formula; space group; case; theory; remark; result
zirconium vanadium oxide ZrVO4; I41/a; -; ML-DFT-PBEsol; -; shear modulus 76 GPa
CuBrSi; F-43m; (111) surface; ML-DFT-r2SCAN; -; adsorption energy of CO by r2SCAN -0.7 eV
silver cobalt ruthenium fluoride AgCoRuF6; P-31c; -; ML-DFT-HSE06; -; estimated band gap 2.6 eV
rubidium zinc tin sulfide Rb2ZnSnS4; Pmn21; -; ML-DFT-r2SCAN; -; shear modulus 12 GPa
amorphous tantalum-carbon-hydrogen (35 at.% Ta, 17 at.% C and 48 at.% H, density 1.749 g/cm³); -; -; ML-r2SCAN+rVV10; a learned potential made the glass; Young's modulus 129 GPa
tetragonal ZrSiSe(001)/orthorhombic ScAlN2(110) [wurtzite (10-10)] interface; -; -; ML-r2SCAN+rVV10 with HSE06 band edges; this method failed a lab check; electron barrier 3.2 eV
amorphous As51Ga35Zn14 oxide; -; -; ML-r2SCAN+rVV10; a learned potential made the glass; density 4.6 g/cm³
cadmium strontium sulfide Cd2SrS3; Cmc21; -; ML-DFT-HSE06; -; formation energy -1.2 eV/atom
WS2 monolayer/TiS2 interface; -; -; ML-r2SCAN+rVV10 with HSE06 band edges; this method failed a lab check; electron barrier 1.9 eV
barium cerium oxide BaCe4O9; Pmmn; H(i) center; an ML model of the study of a defect (r2SCAN, against HSE06's band edges); further charges may be stable; defect's formation energy in mid-gap, under the growth that favours it 0.0 eV
rhombohedral GeTe(11-20)/rhombohedral RbDyS2(11-20) interface; -; -; ML-r2SCAN+rVV10; this method failed a lab check; work of separation 0.6 J/m²
Fe4O9Sc2; Cmc21; temperature: 300; ML-DFT-r2SCAN; -; mean lattice thermal conductivity with one isotope of each element at 300 K by the Boltzmann equation in r2SCAN 4 W/(m K)
cesium lutetium beryllium selenide CsLuBeSe3; Cmcm; (001) slab, from the bulk band edges; ML-r2SCAN+rVV10; -; ionization potential 4.7 eV
In0.1875Ga0.8125P/Al0.375Ga0.625P heterojunction, (001) orientation, at the in-plane lattice constant of GaAs0.3125P0.6875; -; -; ML-HSE06 + SOC; this method failed a lab check; hole barrier from the first layer into the second 0.2 eV
Ba2RhN; I-42d; (110) surface; ML-r2SCAN+rVV10; -; surface energy 0.6 J/m2
Fm-3m K2PtCl6(100) on I-42d AgAlS2(101); -; -; ML-r2SCAN+rVV10; this method failed a lab check; work of separation 0.3 J/m²